{"formula": "Pm-3m YMg(110) on Fm-3m SrS(100)", "xc": "ML-r2SCAN+rVV10 with HSE06 band edges", "remark": "this method failed a lab check", "electron injection barrier [eV]": 0.22}
{"formula": "monoclinic SrMg₇Zn₅₆O₆₄ (strontium magnesium zinc oxide)", "sg": "Cm", "xc": "ML-r2SCAN", "valence-band hole effective mass [m0]": 3.12}
{"formula": "RhPdCu2ZnFe3", "sg": "P4mm", "case": "(103) surface", "xc": "ML-RPBE", "RPBE-calculated nitrogen adsorption energy ΔE_N* [eV]": -0.20}
{"formula": "amorphous Bi₀.₈₆Al₀.₁₄OxNy (N/(N+O) = 0.71)", "xc": "ML-r2SCAN+rVV10", "remark": "a learned potential made the glass", "Young's modulus of elasticity [GPa]": 47.0}
{"formula": "monoclinic Cd₂Hf₄Ca₂Sr₃O₁₉", "sg": "C2/c", "xc": "ML-r2SCAN", "bulk elastic modulus [GPa]": 122}
{"formula": "orthorhombic Y₇Ir₂N₂ (yttrium iridium nitride)", "sg": "Imm2", "xc": "ML-r2SCAN", "bulk elastic modulus [GPa]": 93}
{"formula": "orthorhombic diarsenic pentoxide (As₂O₅)", "sg": "Pnma", "xc": "ML-r2SCAN+U", "remark": "without LO-TO splitting", "highest optical phonon frequency at Γ [cm⁻¹]": 1009}
{"formula": "hexagonal K₆MnTe₄ (potassium manganese telluride)", "sg": "P6₃mc", "case": "(112̄0)-oriented surface, from the bulk band edges", "xc": "ML-r2SCAN+rVV10", "E_vac − E_VBM [eV]": 3.01}